Properties predicted by machine learning for known or invented materials:

When the Mg_Na–Na_Mg double antisite in NaMgP (P4/nmm) (charge: 0) is calculated with ML-r²SCAN, the energy to exchange two nearby atoms is 1.56 eV.

When the Tl_Zr–Zr_Tl double antisite in Tl₆Zr₆HCl₁₈ (P-1) (charge: 0) is calculated with ML-r²SCAN, the energy to exchange two nearby atoms is 2.67 eV.

We ran ML-r²SCAN on N and K on each other's sites in K(NH3)2I (C2/c) (charge: 0) and found that its energy to exchange two nearby atoms is 4.42 eV.

When the Be_Cu–Cu_Be double antisite in YSc₃Be₆Cu₃Sb₃Te₁₈ (P-1) (charge: 0) is calculated with ML-r2SCAN+rVV10, the energy to exchange two nearby atoms is 0.19 eV.

When the Ag_Pd–Pd_Ag double antisite in MgPd₂Ag₁₀ (Fmmm) (charge: 0) is calculated with ML-r²SCAN, the energy to exchange two nearby atoms is -0.07 eV.

We ran ML-r2SCAN+rVV10 on Na and Au on each other's sites in NaAuSe2 (P21/c) (charge: 0) and found that its energy to exchange two nearby atoms is 1.31 eV.

We ran ML-r2SCAN+rVV10 on the Mn_Nb–Nb_Mn double antisite in Nb₂MnH₂ (P-3) (charge: 0) and found that its energy to exchange two nearby atoms is 0.93 eV.

When the Fe_Ga–Ga_Fe double antisite in Mg₂FeIr₄Ga₃ (P-4m2) (charge: 0) is calculated with ML-r²SCAN, the energy to exchange two nearby atoms is 0.12 eV.